Approximate values: calculated results with some random noise added.

If you need the hole barrier from the first layer into the second for CaZr0.5Sn0.5O3/SrZrO3 on KTaO3(001), approximate dielectric-dependent hybrid+SOC gives -0.13 eV.
In this work, the hole barrier from the first layer into the second for In0.125Ga0.875As0.4375P0.5625/AlAs0.125P0.875 on Al0.375Ga0.625P(001) at the approximate HSE06+SOC level is about 0.88 eV.
Our approximate dielectric-dependent hybrid+SOC estimate of the hole barrier from the first layer into the second for the NaNb0.75Ta0.25O3–KNbO3 heterointerface on KNbO3(001) is about -0.1 eV.
What does approximate dielectric-dependent hybrid+SOC give for the hole barrier from the first layer into the second of the Ba0.5Sr0.5Zr0.75Hf0.25O3–Ba0.5Ca0.5Zr0.75Ge0.25O3 heterointerface on Ba0.5Sr0.5Zr0.75Hf0.25O3(001)? about -0.08 eV.
For reference, the approximate dielectric-dependent hybrid+SOC hole barrier from the first layer into the second for the β-Ga1.75Al0.25O3–β-Al1.25In0.5Ga0.25O3 heterointerface on β-Al0.25Ga1.75O3(010) (remark: this method failed a lab check: barrier for holes) is about 0.22 eV.
